Surrogate-model predictions

At the ML-estimated r²SCAN+rVV10 level, the Mo3B2(110)/TmAu(110) interface shows a work of separation of 3.6 J/m².

According to ML-estimated r²SCAN+rVV10, the GaAs(100)/TlCl(110) interface has a work of separation of 0.6 J/m².

According to ML-estimated r²SCAN+rVV10, the LaMg3(100)/NbTe2(20-1) interface has a work of separation of 1.5 J/m².

At the ML-estimated r²SCAN+rVV10 level, the ScPd3(100)/Nb3Pt(100) interface shows a work of separation of 4.1 J/m².